Note: every value here is a machine-learned estimate of the named method's result; none was calculated or measured. Some random noise has been added.

The value we adopt for the ML-predicted r2SCAN interface segregation energy (lowest-energy interface site minus semiconductor bulk site) of an interface between amorphous ErLaO3 and Si(001) containing Zn at an interstitial site (remark: an idealized interface; a learned potential made the glass) is -1.9 eV.
For a single Be4V defect in silicon after capturing the H_i defect (remark: all defects neutral), the ML-predicted HSE06 interstitial trapping energy is 1.7 eV.
Q: What is the ML-predicted r2SCAN interface segregation energy (referenced to the dopant inside the semiconductor, negative if the best interface site attracts it) for one B atom in an interstitial position at the plane of contact between Cd and Si(001) (remark: an idealized interface)? A: about -2.16 eV.
For reference, the ML-predicted HSE06 interstitial trapping energy (energy before capture minus energy after, neutral charge states throughout) for one Pt atom in an interstitial position trapped by a cluster of one B substituted next to a vacancy in Ge (Fd-3m) is 4.3 eV.
The ML-predicted HSE06 data give the neutral complex binding energy for Cd on a host lattice site and substitutional Se on the Ge site on neighbouring sites in Ge (Fd-3m) as 2.2 eV.
The short answer is that the ML-predicted r2SCAN+rVV10 work of separation (relaxed, with the impurity staying on whichever surface gives the lower energy) for a film of TiN(001) on Al2O3(0001) (corundum structure) with Mn at an areal density of 3.1 nm^-2 at the interface (remark: this method failed a lab check: a work of adhesion's change between two substrates) is 1.6 J/m².
The total binding energy for a vacancy decorated with three Zn and one P on adjacent substitutional sites in silicon (remark: all defects neutral), according to ML-predicted HSE06, is 7.23 eV.
Going by ML-predicted r2SCAN, the segregation energy per dopant atom for the Ti2Cu3 (relaxed from COD 1525232)/Si(001) interface with a single Cr interstitial (remark: an idealized interface) should be -3.18 eV.
Property: work of separation after relaxation; system: a layer of Al3Sc(111) on a substrate of rutile-type MgF2(110) with S at an areal density of 11.0 nm^-2 sandwiched between them (remark: not checked against measurements); ML-predicted r2SCAN value: 0.1 J/m².
Evaluating the dopant segregation energy (positive if the dopant prefers the semiconductor interior to every interface site) for one vanadium atom in an interstitial position sitting between the VPt2 film and the Si(110) surface (remark: an idealized interface) with ML-predicted r2SCAN gives -1.5 eV.
This section concerns TiN(001) on pseudobrookite-type Ta3N5(110) with S at an areal density of 8.9 nm^-2 where the two meet (remark: not checked against measurements), whose impurity-modified work of separation in ML-predicted r2SCAN is 0.54 J/m².
For a film of Ni(111) on bismite-type Bi2O3(-101) with F at 5.0 atoms per nm² at the interface (remark: this method failed a lab check: a work of adhesion's change between two substrates), ML-predicted r2SCAN+rVV10 gives the relaxed separation energy per unit area as 0.9 J/m2.
Modelling a vacant site bordered by two C in substitutional positions in silicon after capturing Ag at an interstitial site (remark: all defects neutral) with ML-predicted HSE06, one finds that the stepwise interstitial binding energy is about 4.4 eV.
